ML-r²SCAN+rVV10 with HSE06 band edges predicts that Ag(111) on PbF2(110) (fluorite structure) has a ΦBn of 2.5 eV.
ML-r²SCAN+rVV10 with HSE06 band edges predicts that the Cu(111)/β-silicon nitride-type Si₃N₄(0001) interface has a ΦBn of 3.8 eV.
ML-r²SCAN+rVV10 with HSE06 band edges gives the Au(111)/MgTiO₃(101̄4) interface a ΦBn of 1.8 eV.
ML-r²SCAN+rVV10 with HSE06 band edges predicts that Pd(111) on MoO3(100) (molybdite structure) has a ΦBn of 0.4 eV.
ML-r²SCAN+rVV10 with HSE06 band edges predicts that the Pd(001)/polar orthorhombic hafnia-type HfO₂(100) interface has a ΦBn of 2.5 eV.
ML-r²SCAN+rVV10 with HSE06 band edges predicts that the Al₃Sc(111)/anatase-type TiO₂(001) interface has a ΦBn of 0.0 eV.
ML-r²SCAN+rVV10 with HSE06 band edges predicts that the Cd(0001)/rutile-type GeO₂(110) interface has a ΦBn of 0.2 eV.
ML-r²SCAN+rVV10 with HSE06 band edges predicts that K(110) on TiO2(110) (brookite structure) has a ΦBn of 0.2 eV.
ML-r²SCAN+rVV10 with HSE06 band edges gives the CuZn(110)/Li₂O(111) interface a ΦBn of 5.2 eV.
ML-r²SCAN+rVV10 with HSE06 band edges predicts that the Re(0001)/Mg-terminated KMgF₃(001) interface has a ΦBn of 4.7 eV.
ML-r²SCAN+rVV10 with HSE06 band edges predicts that the Pt₃Sn(111)/YAlO₃(001) interface has a ΦBn of 4.1 eV.
ML-r²SCAN+rVV10 with HSE06 band edges gives the Al₃Sc(111)/BeO(101̄0) interface a ΦBn of 4.8 eV.